crystal	method	remark	unrelaxed work of separation [J/m²]
amorphous HfO2–largely disordered CdSc interface, interfacial oxygen 7 nm⁻²	ML-r2SCAN	a learned potential made the glass	3.95
amorphous HfO2–crystalline NbAlN2 interface	ML-r2SCAN	a learned potential made the glass	2.95
amorphous ZrO2–IrSi interface	ML-r2SCAN	a learned potential made the glass	2.07
largely disordered CaRu on amorphous HfO2 with 2 O/nm² between them	ML-r2SCAN	a learned potential made the glass	3.58
amorphous ZrO2–crystalline MoTa interface, interfacial oxygen 2 nm⁻²	ML-r2SCAN	a learned potential made the glass	3.20
amorphous ZrO2–largely disordered CdZr interface, interfacial oxygen 7 nm⁻²	ML-r2SCAN	a learned potential made the glass	3.79
amorphous Al2O3–Ga3Al interface	ML-r2SCAN	a learned potential made the glass	1.13
amorphous SiO2–Ir3Ti interface	ML-r2SCAN	a learned potential made the glass	1.11
amorphous ZrO2–Ir3Os interface	ML-r2SCAN	a learned potential made the glass	2.03
amorphous HfSiO4–Ga3Ba interface	ML-r2SCAN	a learned potential made the glass	1.44
crystalline Hf3NbC4 on amorphous ZrO2	ML-r2SCAN	a learned potential made the glass	2.09
amorphous HfO2–largely disordered ReSc interface	ML-r2SCAN	a learned potential made the glass	4.55
amorphous ZrO2–Re3Cu interface	ML-r2SCAN	a learned potential made the glass	2.07
amorphous HfO2–WSi interface, interfacial oxygen 4.5 nm⁻²	ML-r2SCAN	a learned potential made the glass	2.88
Zn on amorphous HfSiO4	ML-r2SCAN	a learned potential made the glass	0.46
amorphous Al2O3–Ti3Zr interface	ML-r2SCAN	a learned potential made the glass	4.03
amorphous SiO2–Pt3Hf interface	ML-r2SCAN	a learned potential made the glass	0.71
crystalline Pt3Al on amorphous ZrO2	ML-r2SCAN	a learned potential made the glass	1.94
amorphous HfO2–Be3Ca interface	ML-r2SCAN	a learned potential made the glass	2.78
amorphous SiO2–Zn3Al interface	ML-r2SCAN	a learned potential made the glass	0.32
amorphous Al2O3–W3Tc interface	ML-r2SCAN	a learned potential made the glass	2.42
amorphous Al2O3–Cu3Fe interface	ML-r2SCAN	a learned potential made the glass	1.12
amorphous SiO2–Hf3Cd interface	ML-r2SCAN	a learned potential made the glass	1.55
amorphous ZrO2–crystalline Mo3Zn interface	ML-r2SCAN	a learned potential made the glass	2.39
crystalline Lu on amorphous ZrO2	ML-r2SCAN	a learned potential made the glass	5.45
amorphous Al2O3–crystalline Al3Zr interface	ML-r2SCAN	a learned potential made the glass	1.71
amorphous SiO2–Cu3Lu interface	ML-r2SCAN	a learned potential made the glass	1.67
amorphous SiO2–Y3Pt interface	ML-r2SCAN	a learned potential made the glass	3.08
amorphous Al2O3–largely disordered PbW interface	ML-r2SCAN	a learned potential made the glass	0.52
amorphous HfO2–Nb3Mo interface, interfacial oxygen 4.5 nm⁻²	ML-r2SCAN	a learned potential made the glass	3.29
amorphous ZrO2–W3Mn interface	ML-r2SCAN	a learned potential made the glass	3.18
amorphous Al2O3–AgSi interface, interfacial oxygen 4.5 nm⁻²	ML-r2SCAN	a learned potential made the glass	2.51